Rough figures, taken from calculations and perturbed at random

* wurtzite GaN, Ca_Ga-Fe_Ga complex: approximate HSE06 E(0/-1) − E_VBM 0.41 eV
* monoclinic ZrO2, complex of one Mg atom in place of a host Zr atom and interstitial H at nearest-neighbour separation: approximate HSE06 -1/-3 level relative to the VBM 4.31 eV
* HfO2 [Pca21], substitutional Y on the Hf site immediately neighbouring the Sr-on-Hf substitution: approximate HSE06 (remark: the host may rearrange around Sr_Hf–Y_Hf(+1)) ε(+1/0) referenced to the valence band edge 0.48 eV
* bixbyite In2O3, Mg on In's site next to Zr on In's site: approximate HSE06 position of the +1/0 level above the VBM 0.43 eV
* bulk 2H-MoS2, Re on Mo's site next to a vacancy of Mo: approximate HSE06 ε(-1/-2) above the valence band maximum 1.66 eV
* beta-Ga2O3 [C2/m], S atom occupying an O site beside In replacing a Ga atom: approximate HSE06 (remark: In_Ga–S_O(+4) may not be converged) +4/+2 thermodynamic level (from VBM) 1.09 eV
* 3C-SiC, chlorine at a carbon site: approximate HSE06 +3/+2 charge-state transition energy above the VBM 0.95 eV
* 2H-WSe2, vacancy of Se next to interstitial H: approximate HSE06 transition level above valence band (+1/0) 0.27 eV
* hexagonal La2O3 [P-3m1], substitutional Hf on the La site paired with Hf at a site normally held by La at nearest-neighbour distance: approximate HSE06 location of ε(+2/0) above the valence band edge 4.95 eV
* zinc-blende GaAs [F-43m], B_Ga-V_Ga pair: approximate HSE06 (remark: B_Ga–v_Ga can rearrange into a lower defect) -1/-2 thermodynamic level (from VBM) -0.08 eV
* Hf0.5Zr0.5O2 in hafnia's polar orthorhombic form, with Hf and Zr in alternate (001) planes, W on Hf's site next to a vacancy of O: approximate HSE06 transition level for +2/+1 relative to the VBM 3.49 eV
* corundum (Al2O3), single Zr atom replacing Al adjacent to H at an interstitial site: approximate HSE06 -1/-2 thermodynamic level (from VBM) 8.25 eV